## silver cobalt rhodium fluoride AgCoRhF₆ (P3̄1c)
ML-r2SCAN+U results
volume per atom: 13.8 Å³/atom

## Cs2Li2CuGaS4 (Ibam)
ML-DFT (r2SCAN) results
volume per atom: 23.1 Å³/atom

## Sr₁₃Ni₂ intermetallic (P1̄)
ML-DFT (r2SCAN) results
volume per atom: 48.1 Å³/atom

## GdZrCo4B4 (P-3m1)
ML-hybrid DFT (HSE06) results
volume per atom: 11.1 Å³/atom

## BiHf7Zr8O32 (Cmm2)
ML-DFT (r2SCAN) results
volume per atom: 12.1 Å³/atom

## Be2 Cd2 Hf1 Sn6 Te16 Zn4 (P1̄)
ML-r2SCAN+rVV10 results
volume per atom: 31.0 Å³/atom

## lithium indium chloride LiInCl₄ (Pbcn)
ML-r2SCAN+rVV10 results
volume per atom: 22.8 Å³/atom

## rhodium lanthanum manganese selenide RhLaMn₂Se₅ (P4mm)
ML-r2SCAN+rVV10 results
volume per atom: 22.3 Å³/atom

## magnesium scandium titanium nitride MgScTiN₃ (Imm2)
ML-DFT (r2SCAN) results
volume per atom: 10.3 Å³/atom

## Br2 H9 N1 O15 (P1̄)
ML-r2SCAN+rVV10 results
volume per atom: 10.05 Å³/atom

## La2O2(SiN2) (P-3m1)
ML-DFT (r2SCAN) results
volume per atom: 14.5 Å³/atom

## Ga1 Ge1 O4 Tl1 (P6₃)
ML-DFT (r2SCAN) results
volume per atom: 16.8 Å³/atom